Values estimated by a neural network (not simulated directly):

triclinic In$_{2}$Si$_{3}$Hg$_{3}$Ge$_{2}$As$_{8}$ [No. 2] | ML-hybrid DFT (HSE06) | estimated band gap: 0.49 eV
orthorhombic MnCeBaSiP$_{7}$ [No. 51] | ML-GW (G0W0@r2SCAN) | estimated band gap: 0.52 eV
tetragonal Cu$_{2}$AlGaS$_{4}$ (copper aluminum gallium sulfide) [No. 82] | ML-DD-r2SCANH with spin-orbit coupling | estimated band gap: 2.91 eV
tetragonal InTi$_{6}$ErCO [No. 119] | ML-hybrid DFT (HSE06) (remark: 4f levels left out) | estimated band gap: 0.00 eV
rhombohedral BaNdPO [No. 166] | ML-GW (G0W0@r2SCAN) (remark: 4f levels left out) | estimated band gap: 1.69 eV
monoclinic Zr$_{2}$Ti$_{2}$V$_{3}$N$_{8}$ (zirconium titanium vanadium nitride) [No. 12] | ML-hybrid DFT (HSE06) | estimated band gap: 0.08 eV
triclinic Hf$_{4}$CaBa$_{3}$Si$_{8}$O$_{28}$ [No. 2] | ML-hybrid DFT (HSE06) | estimated band gap: 6.89 eV
tetragonal ZrSr$_{2}$GeAs$_{2}$O$_{10}$ [No. 119] | ML-hybrid DFT (HSE06) | estimated band gap: 4.78 eV